Machine-learning estimates, not calculations

Formula  Symmetry  Case  Method  Result
beta-Ga2O3  C2/m  Al on Ga's site next to As on Ga's site  surrogate HSE06  energy released by the reaction Al_Ga(0) + As_Ga(0) → Al_Ga–As_Ga(0) 0 eV
4H-SiC  -  nearest-neighbor pair of O replacing a C atom and F on the C site  ML-predicted HSE06  binding energy of the neutral pair 1.57 eV
monoclinic HfO2  -  interstitial Mn next to interstitial O  ML-estimated HSE06  binding energy for Mn_i(0) + O_i(-2) → Mn_i–O_i(-2) 0.33 eV
wurtzite AlN  P63mc  complex of substitutional Cl on the N sublattice and a Ga_Al substitution  estimated HSE06  stabilization energy of the pair in Cl_N(0) + Ga_Al(0) → Cl_N–Ga_Al(0) 0.67 eV
sapphire (Al2O3)  -  Cu on Al's site next to Zr on Al's site  ML-estimated HSE06  binding energy for E_F pinned at the conduction band's bottom -0.13 eV
wurtzite GaN  P63mc  In_Ga-Ti_Ga complex  ML-predicted HSE06  binding energy associated with In_Ga(0) + Ti_Ga(+1) → In_Ga–Ti_Ga(+1) 0.07 eV
zinc-blende GaAs  -  Cd on Ga's site next to Ta on Ga's site  surrogate HSE06  fixed-charge binding energy (q = 0) 0.35 eV
β-Si3N4  P63/m  C substituting for N adjacent to substitutional Te on the N site  ML-HSE06  defect-pair binding energy for C_N(-1) + Te_N(+1) → C_N–Te_N(0) 0.88 eV
monoclinic ZrO2  -  Li substituting for Zr as a nearest neighbour of the Ge-on-Zr substitution  ML-estimated HSE06  pair binding energy at total charge 0 0.75 eV
anatase TiO2  I41/amd  complex of substitutional Ga on the O sublattice and Y in place of one Ti atom  surrogate HSE06  energy gain upon Ga_O(+1) + Y_Ti(-1) → Ga_O–Y_Ti(0) 0.3 eV